Surrogate-model predictions

Pnma LaFeO3 (100) with an I4mm BaSrTi2O6 (100) [perovskite (110)] overlayer by ML-predicted r²SCAN+rVV10 -> separation work 2.86 J/m²
Pmn21 WTe2 (001) with a P6/mmm CoSn (10-10) overlayer by ML-predicted r²SCAN+rVV10 -> separation work 0.86 J/m²
Fm-3m Rb2Te (111) with a Fm-3m CdF2 (111) overlayer by ML-predicted r²SCAN+rVV10 -> separation work 0.26 J/m²
C2/c SrSiO3 (11-1) with a Pnma Ni2Ge (100) overlayer by ML-predicted r²SCAN+rVV10 (remark: this method failed a lab check: work of separation) -> separation work 0.8 J/m²